The numbers that follow are not calculations or measurements: all are machine-learned estimates of what the specified method would give. Some random noise has been added.

Our ML-estimated DFT-HSE06 estimate of the binding energy of the complex for neutral defects (positive if bound) for germanium-site copper neighboring interstitial silver in rutile GeO2 is 3.9 eV.
The predicted pair binding energy for neutral defects (positive means attraction) for the As_{F}-As_{F} associate in cubic CaF2, using ML-estimated DFT-HSE06, is about 3.41 eV.
Within the ML-estimated DFT-HSE06 approximation, the E_bind (> 0 is attractive) for neutral pair from neutral constituents for an O interstitial complexed with Ga replacing Ti in anatase (titanium(IV) oxide) takes the value 0.0 eV.
The ML-estimated DFT-HSE06 result for the pairing energy (neutral defects, positive if bound) of Cu_i–Ru_i in CdTe is 1.05 eV.
The ML-estimated DFT-HSE06 prediction for the E_bind for neutral defects (energy released on pairing) of a Ga vacancy defect paired with a Na dopant on a Ga site in 3C-GaP is about 1.2 eV.
The ML-estimated DFT-HSE06 number for the binding energy (energy released on pairing) for neutral pair from neutral constituents of a vacancy of Sb next to Cr on Ga's site in zinc-blende GaSb (F-43m) is about 0.94 eV.
Turning to the (As_C–Sb_C) defect complex in 4H-CSi (P6_3mc), the ML-estimated DFT-HSE06 binding energy of the complex (neutral defects, energy cost of separating the pair) amounts to 0.3 eV.
With the ML-estimated DFT-HSE06 functional, the binding energy Eb (positive = bound) for neutral defects for a pair made of a vacant indium site and gallium at the indium position (VIn–GaIn) in InP works out to 0.2 eV.
At the ML-estimated DFT-HSE06 level, the Eb for neutral defects (positive = bound) for an oxygen–silver defect pair (O_i–Ag_i) in 3C-SiC is 2.2 eV.
In the case of the (Ba$_\text{Si}$–Cd$_\text{Si}$) defect complex in zircon-type ZrSiO$_{4}$, the binding energy (positive if they attract) (between neutral defects) from ML-estimated DFT-HSE06 is about 0.6 eV.
For the complex formed by yttrium on the silicon site and cobalt at an interstitial site in sinoite (disilicon dinitride oxide), ML-estimated DFT-HSE06 gives the binding energy E_b (> 0 is attractive) for neutral pair from neutral constituents as 5.18 eV.
The binding energy (positive if they attract) (between neutral defects) that ML-estimated DFT-HSE06 assigns to the (Ni_i–Cu_Zr) defect complex in monoclinic zirconium(IV) oxide (P21/c) is 4.9 eV.
Estimated binding energy (neutral defects, energy cost of separating the pair) for Se on O's site next to interstitial Li in InGaZnO4 (P2/m, an ordered alloy) (ML-estimated DFT-HSE06): about -0.4 eV.
